Surrogate-model predictions

[estimated r2SCAN+rVV10] Fm-3m HfO2(111) on F-43m CuI(100): ideal work of separation (W_sep) = 0.41 J m⁻²
[estimated r2SCAN+rVV10] TiGe₂(111)/KI(100) (remark: this method failed a lab check: work of separation): ideal work of separation (W_sep) = 0.28 J m⁻²
[estimated r2SCAN+rVV10] Ti₃Se₄(101̄0)/Nb₃B₄(101): ideal work of separation (W_sep) = 2.45 J m⁻²
[estimated r2SCAN+rVV10] Rh(111) on top of rutile-structured ZnF₂(110) (remark: this method failed a lab check: a work of adhesion's change between two substrates): separation work = 0.77 J m⁻²
[estimated r2SCAN+rVV10] VNi₃(101)/YRh₂(110): ideal work of separation (W_sep) = 4.75 J m⁻²
[estimated r2SCAN+rVV10] Ag₂MoO₄(111)/SrIn₂O₄(100): ideal work of separation (W_sep) = 1.15 J m⁻²
[estimated r2SCAN+rVV10] P6/mmm ZrB2(10-11) on R-3m Bi(01-12): ideal work of separation (W_sep) = 1.79 J m⁻²
[estimated r2SCAN+rVV10] Ti₂N(110)/AlP(110) (remark: this method failed a lab check: work of separation): ideal work of separation (W_sep) = 2.98 J m⁻²
[estimated r2SCAN+rVV10] LuRh₂(111)/body-centered cubic W(110): ideal work of separation (W_sep) = 5.36 J m⁻²
[estimated r2SCAN+rVV10] Sn(100) on TiC(001) (rock salt structure) (remark: this method has passed no lab check, and failed one on pairs that react): separation work = 1.23 J m⁻²
[estimated r2SCAN+rVV10] V₆Si₅(010)/FeNi(001): ideal work of separation (W_sep) = 4.75 J m⁻²
[estimated r2SCAN+rVV10] Co₂MnGe(100)/hexagonal NbN(101̄2): ideal work of separation (W_sep) = 4.55 J m⁻²
[estimated r2SCAN+rVV10] BaO(100)/LaCuOS(102): ideal work of separation (W_sep) = 0.98 J m⁻²
[estimated r2SCAN+rVV10] HfSi(001)/TmIn₃(100): ideal work of separation (W_sep) = 2.15 J m⁻²
[estimated r2SCAN+rVV10] Ni₂In₃(0001)/Rh₂P(111): ideal work of separation (W_sep) = 2.25 J m⁻²
[estimated r2SCAN+rVV10] Pm-3m CoAl(110) on Pnma SrRuO3(010): ideal work of separation (W_sep) = 2.98 J m⁻²
[estimated r2SCAN+rVV10] K₂Se₃(110)/YNbO₄(221̄): ideal work of separation (W_sep) = 0.71 J m⁻²
[estimated r2SCAN+rVV10] Fm-3m Rb2TeCl6(110) on R-3m Ge4As2Te7(0001): ideal work of separation (W_sep) = 0.18 J m⁻²
[estimated r2SCAN+rVV10] BaMoO₄(001)/NdB₃O₆(101̄): ideal work of separation (W_sep) = 0.86 J m⁻²
[estimated r2SCAN+rVV10] I4/mcm Ta2B(101) on Pnma PdGe(011): ideal work of separation (W_sep) = 3.66 J m⁻²
[estimated r2SCAN+rVV10] ScAl₃(111)/Nb₃Si₂(100): ideal work of separation (W_sep) = 3.08 J m⁻²
[estimated r2SCAN+rVV10] C2/m TaAs2(20-1) on Pm-3n W(110): ideal work of separation (W_sep) = 3.58 J m⁻²
[estimated r2SCAN+rVV10] MgIn₂S₄(100)/Sm₂O₂Se(011̄1): ideal work of separation (W_sep) = 0.58 J m⁻²
[estimated r2SCAN+rVV10] ZrSi₂(001)/AlGaN₂(100) [wurtzite (11-20)] (remark: this method failed a lab check: work of separation): ideal work of separation (W_sep) = 2.24 J m⁻²
[estimated r2SCAN+rVV10] Sr(111) on top of matlockite-structured BiOCl(001) (remark: this method failed a lab check: a work of adhesion's change between two substrates): separation work = 0.84 J m⁻²
[estimated r2SCAN+rVV10] Cu3Au(111) on MgF2(100) (rutile structure) (remark: this method failed a lab check: a work of adhesion's change between two substrates): separation work = 0.42 J m⁻²
[estimated r2SCAN+rVV10] Ni₂Ge(100)/Tm(101̄0): ideal work of separation (W_sep) = 3.59 J m⁻²
[estimated r2SCAN+rVV10] Pb₃O₄(100)/SrTiO₃(110): ideal work of separation (W_sep) = 1.18 J m⁻²
[estimated r2SCAN+rVV10] Ta₂Si(211)/Pt(110): ideal work of separation (W_sep) = 5.38 J m⁻²
[estimated r2SCAN+rVV10] P63/mmc BaAgSb(0001) on Fddd RuGa2(001): ideal work of separation (W_sep) = 0.97 J m⁻²
[estimated r2SCAN+rVV10] Im-3m Li(110) on Pnma Sr2Ge(100) (remark: this method failed a lab check: work of separation): ideal work of separation (W_sep) = 0.83 J m⁻²
[estimated r2SCAN+rVV10] HfN(100)/Sc₂C(011̄1): ideal work of separation (W_sep) = 3.46 J m⁻²